Estimates for ideal, clean interfaces

cubic cadmium sulfide (110) covered by cubic TaRuSb (100)
functional: ML-estimated r2SCAN+rVV10
work of separation: 1.45 J/m2

P2/c ScNbO4(110) on Fm-3m Na2Te(110)
functional: ML-estimated r2SCAN+rVV10
work of separation: 0.7 J/m2

cubic gallium phosphide (111)A covered by hexagonal AlTi₄N₃ (0001)
functional: ML-estimated r2SCAN+rVV10
remark: this method failed a lab check: work of separation
work of separation: 3.13 J/m2

hexagonal SrCuAs (101̄0) covered by cubic platinum (100)
functional: ML-estimated r2SCAN+rVV10
remark: this method failed a lab check: work of separation
work of separation: 2.69 J/m2

hexagonal Pd₂Ge (101̄0) covered by tetragonal diplatinum silicide (112)
functional: ML-estimated r2SCAN+rVV10
work of separation: 2.86 J/m2

rhombohedral antimony telluride (0001) covered by cubic niobium-germanium (111)
functional: ML-estimated r2SCAN+rVV10
remark: this method failed a lab check: work of separation
work of separation: 2.41 J/m2

rhombohedral sodium nitrate (112̄0) covered by orthorhombic calcium metaniobate (100)
functional: ML-estimated r2SCAN+rVV10
work of separation: 0.53 J/m2

cubic YMg (110) covered by hexagonal beryllium (0001)
functional: ML-estimated r2SCAN+rVV10
work of separation: 2.66 J/m2